Estimates, from a fitted model

The ML-estimated band gap of CaBAsO5 equals 5.58 eV. The ML-estimated band gap of Lu0.3Dy0.7VO4 equals 3.32 eV. The ML-estimated band gap of Ir0.05Ru0.95S1.96 equals 1.59 eV. The ML-estimated band gap of Zn0.3Be0.7Se equals 3.94 eV. The ML-estimated band gap of Se0.8S0.2 equals 1.66 eV. The ML-estimated band gap of CsTbTe2 equals 2.29 eV. The ML-estimated band gap of CsScO2 equals 5.21 eV. The ML-estimated band gap of Fe0.4Ho1.6O3 equals 2.71 eV. The ML-estimated band gap of Rb1.4K0.6In2S6 equals 2.87 eV. The ML-estimated band gap of K2ZnS4Ge equals 3.40 eV. The ML-estimated band gap of Gd(GaS2)3 equals 2.86 eV. The ML-estimated band gap of Li0.46Na0.04SiMn1.75S4 equals 2.72 eV. The ML-estimated band gap of tetragonal HoSbS2O (P4/nmm) equals 1.36 eV. The ML-estimated band gap of Ba2P0.1V1.9Te2O11 equals 3.13 eV. The ML-estimated band gap of Li2P4O11 equals 9.52 eV. The ML-estimated band gap of CsMnSe4 equals 1.54 eV.